Calculated results with some random noise added

{"formula": "zinc-blende gallium(III) phosphide", "sg": "F-43m", "case": "titanium interstitial migration, +1 charge state, unpaired electrons: 3", "xc": "approximate r2SCAN", "ΔE_m for 3D migration [eV]": 1.5}
{"formula": "zinc-blende InP", "sg": "F-43m", "case": "C on P's site next to Se on P's site", "xc": "approximate HSE06", "binding energy E_b ((C_P–Se_P)⁰ from C_P⁻ + Se_P⁺, positive if bound) [eV]": 0.2}
{"formula": "monoclinic hafnium dioxide", "case": "calcium–aluminum defect pair (Ca_Hf–Al_Hf)", "xc": "approximate HSE06", "remark": "the host may rearrange around Al_Hf–Ca_Hf(-1); the host may rearrange around Ca_Hf(0)", "binding energy E_b ((Al_Hf–Ca_Hf)⁻ from Al_Hf⁻ + Ca_Hf⁰, positive if bound) [eV]": 0.97}
{"formula": "zinc-blende aluminum arsenide", "sg": "F-43m", "case": "oxygen interstitial migration, neutral", "xc": "approximate HSE06", "remark": "The program warned of excitonic_instability at the lowest form or on the highest hop, so an electronic state may not be the lowest", "ΔE_m for 3D migration [eV]": 1.63}
{"formula": "disilicon dinitride oxide", "sg": "Cmc21", "case": "fluorine–fluorine defect pair (F_O–F_O)", "xc": "approximate HSE06", "binding energy E_b (E_F = E_v + E_g/2, positive if bound) [eV]": -0.45}
{"formula": "α-quartz SiO2", "sg": "P3221", "case": "C on O's site next to C on Si's site", "xc": "approximate HSE06", "remark": "C_O–C_Si(+4) may not be converged; the host may rearrange around C_O–C_Si(+4)", "binding energy E_b (p-type limit, E_F = E_v, positive if bound) [eV]": 3.05}
{"formula": "rock-salt magnesia", "case": "titanium–sodium defect pair (Ti_Mg–Na_Mg)", "xc": "approximate HSE06", "binding energy E_b ((Na_Mg–Ti_Mg)⁺ from Na_Mg⁻ + Ti_Mg²⁺, positive if bound) [eV]": 0.95}
{"formula": "diamond cubic silicon", "case": "carbon–zinc defect pair (C_i–Zn_Si)", "xc": "approximate HSE06", "remark": "Zn_Si–C_i can rearrange into a lower defect", "(2−/−) thermodynamic transition level above the valence band edge [eV]": 1.18}
{"formula": "wurtzite zinc(II) oxide", "sg": "P63mc", "case": "lanthanum interstitial migration, +3 charge state", "xc": "approximate HSE06", "remark": "In r2SCAN a form with the displaced host atom further from the guest, or the host further rearranged, lies up to 0.5 eV below the lowest compact form", "ΔE_m for 3D migration [eV]": 0.93}
{"formula": "monoclinic gallia", "case": "lithium–indium defect pair (Li_Ga–In_Ga)", "xc": "approximate HSE06", "binding energy E_b ((In_Ga–Li_Ga)⁻ from In_Ga⁰ + Li_Ga⁻, positive if bound) [eV]": 0.09}
{"formula": "monoclinic zirconium oxide", "sg": "P21/c", "case": "vacancy–fluorine defect pair (V_O–F_O)", "xc": "approximate HSE06", "(2+/3+) thermodynamic transition level above the valence band edge [eV]": 3.51}
{"formula": "α-aluminium oxide", "case": "oxygen–aluminum divacancy (V_O–V_Al)", "xc": "approximate HSE06", "remark": "v_Al can rearrange into a lower defect", "binding energy E_b ((V_Al–V_O)²⁻ from V_Al³⁻ + V_O⁺, positive if bound) [eV]": 1.8}